Surrogate-model predictions

| compound | symmetry | system | functional | result |
|---|---|---|---|---|
| Si | - | Fe-N pair (Fe<sub>i</sub>–N<sub>Si</sub>) | ML-hybrid DFT (HSE06) | association energy (positive if bound) for N<sub>Si</sub>′ + Fe<sub>i</sub><sup>×</sup> → (N<sub>Si</sub>–Fe<sub>i</sub>)′ 1.14 eV |
| indium gallium zinc oxide InGaZnO<sub>4</sub> | P2/m, #10 | Sc-Ge pair (Sc<sub>Ga</sub>–Ge<sub>Zn</sub>), an ordered alloy | ML-hybrid DFT (HSE06) | association energy (positive if bound) for neutral defects 0.05 eV |
| β-Ga2O3 | C2/m | Sb on Ga's site next to interstitial Mn | ML-estimated hybrid DFT (HSE06) | association energy (positive if bound) for Sb<sub>Ga</sub><sup>×</sup> + Mn<sub>i</sub><sup>•</sup> → (Sb<sub>Ga</sub>–Mn<sub>i</sub>)<sup>•</sup> 0.33 eV |
| alpha-quartz O<sub>2</sub>Si | - | Na-Mg pair (Na<sub>Si</sub>–Mg<sub>Si</sub>) | ML-estimated hybrid DFT (HSE06) | association energy (positive if bound) for Mg<sub>Si</sub><sup>×</sup> + Na<sub>Si</sub><sup>×</sup> → (Mg<sub>Si</sub>–Na<sub>Si</sub>)<sup>×</sup> 4.11 eV |
| monoclinic HfO<sub>2</sub> | P2<sub>1</sub>/c, #14 | K-Ag pair (K<sub>i</sub>–Ag<sub>Hf</sub>) | estimated hybrid DFT (HSE06) | association energy (positive if bound) for neutral defects 5.69 eV |
| baddeleyite (O<sub>2</sub>Zr) | - | Ni-Fe pair (Ni<sub>i</sub>–Fe<sub>Zr</sub>) | ML-estimated hybrid DFT (HSE06) | association energy (positive if bound) for Fe<sub>Zr</sub>′ + Ni<sub>i</sub><sup>×</sup> → (Fe<sub>Zr</sub>–Ni<sub>i</sub>)′ 1.04 eV |
| rutile O<sub>2</sub>Sn | P4<sub>2</sub>/mnm, #136 | Se-Ca pair (Se<sub>O</sub>–Ca<sub>Sn</sub>) | ML-predicted hybrid DFT (HSE06) | association energy (positive if bound) for Ca<sub>Sn</sub>′ + Se<sub>O</sub><sup>×</sup> → (Ca<sub>Sn</sub>–Se<sub>O</sub>)′ 1.26 eV |
| rhombohedral LaAlO3 | R-3c | P on Al's site next to Ti on Al's site | ML-hybrid DFT (HSE06) | association energy (positive if bound) for Fermi energy at the valence band edge -0.14 eV |
| zinc blende SZn | F-43m, #216 | Cr-C pair (Cr<sub>i</sub>–C<sub>i</sub>) | estimated hybrid DFT (HSE06) | association energy (positive if bound) for C<sub>i</sub><sup>×</sup> + Cr<sub>i</sub><sup>•</sup> → (C<sub>i</sub>–Cr<sub>i</sub>)<sup>•</sup> 1.18 eV |
| zircon-type HfO<sub>4</sub>Si | - | Sn-Cl pair (Sn<sub>Si</sub>–Cl<sub>O</sub>) | surrogate hybrid DFT (HSE06) | association energy (positive if bound) for Cl<sub>O</sub><sup>••</sup> + Sn<sub>Si</sub><sup>•</sup> → (Cl<sub>O</sub>–Sn<sub>Si</sub>)<sup>•••</sup> 0.53 eV |
| cubic O<sub>3</sub>Y<sub>2</sub> | Ia-3, #206 | H-S pair (H<sub>i</sub>–S<sub>O</sub>) | ML-hybrid DFT (HSE06) | association energy (positive if bound) for Fermi energy at mid-gap 0.41 eV |
| wurtzite AlN | P63mc | N on Al's site next to Sc on Al's site | ML-hybrid DFT (HSE06) | association energy (positive if bound) for N<sub>Al</sub><sup>•</sup> + Sc<sub>Al</sub><sup>×</sup> → (N<sub>Al</sub>–Sc<sub>Al</sub>)<sup>•</sup> 0.4 eV |
| cubic diamond (C) | - | Cu-Ba pair (Cu<sub>i</sub>–Ba<sub>C</sub>) | surrogate hybrid DFT (HSE06) | association energy (positive if bound) for Ba<sub>C</sub><sup>×</sup> + Cu<sub>i</sub><sup>•</sup> → (Ba<sub>C</sub>–Cu<sub>i</sub>)<sup>•</sup> 2.53 eV |
| 4H-CSi | P6<sub>3</sub>mc, #186 | Ge-Ga pair (Ge<sub>C</sub>–Ga<sub>Si</sub>) | ML-estimated hybrid DFT (HSE06) | association energy (positive if bound) for Ga<sub>Si</sub>′ + Ge<sub>C</sub><sup>•</sup> → (Ga<sub>Si</sub>–Ge<sub>C</sub>)<sup>×</sup> 0.79 eV |
| β-Si3N4 | P63/m | Hf on Si's site next to P on Si's site | surrogate hybrid DFT (HSE06) | association energy (positive if bound) for Hf<sub>Si</sub><sup>×</sup> + P<sub>Si</sub><sup>•</sup> → (Hf<sub>Si</sub>–P<sub>Si</sub>)<sup>•</sup> 0.27 eV |
| wurtzite BeO | P6<sub>3</sub>mc, #186 | Li-F pair (Li<sub>i</sub>–F<sub>O</sub>) | surrogate hybrid DFT (HSE06) | association energy (positive if bound) for F<sub>O</sub>′ + Li<sub>i</sub>′ → (F<sub>O</sub>–Li<sub>i</sub>)′′ 2.6 eV |